# Learned estimates of DFT results for possibly hypothetical materials

When the crystalline Ta₃MoN₄–a-Al₂O₃ interface is calculated with ML-r²SCAN (remark: a learned potential made the glass; this method failed a lab check), the effective work function is 5.09 eV. When the PbRe–a-ZrO₂ interface, with 4.5 interfacial O atoms per nm² is calculated with ML-r²SCAN (remark: a learned potential made the glass; this method failed a lab check), the effective work function is 4.52 eV. We ran ML-r²SCAN on the BiMg–a-SiO₂ interface (remark: a learned potential made the glass; this method failed a lab check) and found that its effective work function is 3.65 eV. We ran ML-r²SCAN on the crystalline Zr₃Nb–a-HfO₂ interface (remark: a learned potential made the glass; this method failed a lab check) and found that its effective work function is 3.59 eV.